Estimates, from a fitted model

Columns: ML-estimated melting point [K]; ML-estimated volume per atom [Å³]; ML-estimated heat conductivity [W/m·K]
arsenic trifluoride (AsF$_3$): 300, 16.48, 1.29
LuOsClO$_3$: 1500, 15.30, 3.48
CdAg$_2$GeTe$_4$: 910, 31.0, 0.84
HgCl$_{0.5}$I$_{1.5}$: 520, 37.1, 0.392
Na3NdI6: 800, 39.6, 0.51
Pd26Ru8In9: 1400, 15.35, 18.7
CsTeCl3: 630, 33.8, 0.453
Ho$_2$KAg$_3$Te$_5$: 1200, 29.7, 0.63